Surrogate-model predictions

Crystal & Symmetry & System & Theory & Result \\
\hline
bcc W & - & N on the W site paired with a W vacancy & surrogate r2SCAN & hopping barrier for long-range diffusion 1.83 eV \\
monoclinic HfO2 & - & mobile interstitial Fe in charge state 0 & surrogate r2SCAN & energy barrier for diffusion (excluding formation) 2.34 eV \\
orthorhombic NiSi & - & Ti on Si moving with a neighbouring V_Si & ML-estimated r2SCAN & migration barrier 1.69 eV \\
rhombohedral LaAlO3 & - & interstitial Mn atom in charge state +2 & surrogate HSE06 & migration enthalpy 1.49 eV \\
YF3 & Pnma & interstitial B atom [+3], orthorhombic & ML-r2SCAN & long-range migration barrier 1.09 eV \\
ZrO2 & - & Ge_i in the +4 charge state, tetragonal & ML-HSE06 & hopping barrier for long-range diffusion 2.47 eV \\
BN & - & Pt_i, q = 0, zinc-blende & ML-r2SCAN & diffusion barrier 1.5 eV \\
Y2O3 & Ia-3 & -2 state of Si on interstitial sites, bixbyite & ML-r2SCAN & activation energy for migration 1.57 eV \\
Al2O3 & - & interstitially diffusing Cu with charge 0, corundum & ML-predicted HSE06 & migration enthalpy 1.51 eV \\
zinc-blende AlAs & - & +1 state of interstitial S & surrogate r2SCAN & hopping barrier for long-range diffusion 1.24 eV \\
InGaAs2 & - & interstitial W with charge 0, ordered zinc-blende & ML-predicted r2SCAN & kinetic barrier to long-range diffusion 0.91 eV \\
SiC & F-43m & magnesium migration by the interstitial mechanism, 3C, charge +2 & ML-HSE06 & activation energy for migration 2.57 eV \\
HfSiO4 & - & interstitial Ni atoms, q = +1, zircon-type & surrogate r2SCAN & migration barrier 0.48 eV \\
SnO2 & - & +1 state of diffusing Ta interstitials, rutile & ML-HSE06 & energy barrier for diffusion (excluding formation) 1.71 eV \\
CaF2 & - & B interstitial, q = +1, fluorite-type & ML-estimated r2SCAN & kinetic barrier to long-range diffusion 0.95 eV \\
α-quartz SiO$_2$ & - & interstitial vanadium diffusion, neutral charge state & ML-estimated DFT-r2SCAN & migration barrier 0.84 eV \\